Estimated by a model fitted to DFT

| compound | functional | remark | W_sep [J/m^2] |
|---|---|---|---|
| TiN(001)/β-NaFeO2-type MgSiN₂(100) stack | estimated r2SCAN+rVV10 | this method failed its lab check | 1.47 |
| TaP(101)/Na₂O(111) interface | estimated r2SCAN+rVV10 | this method failed a lab check: work of separation | 0.46 |
| SrGa₄(101)/TaB₂(10-11) interface | estimated r2SCAN+rVV10 | - | 2.15 |
| Cu₂GeTe₃(121)/trigonal SiO₂(01-11) interface | estimated r2SCAN+rVV10 | this method failed a lab check: work of separation | 0.88 |
| P63/mmc Cr2AlC(10-10) on Fm-3m YSb(100) | estimated r2SCAN+rVV10 | - | 1.33 |
| SrGa₄(112)/ThCl₄(001) interface | estimated r2SCAN+rVV10 | this method failed a lab check: work of separation | 0.58 |
| LaRh₂(111)/ScRh₃(111) interface | estimated r2SCAN+rVV10 | - | 3.56 |
| LaCuO₃(10-14)/Cu(110) interface | estimated r2SCAN+rVV10 | - | 2.32 |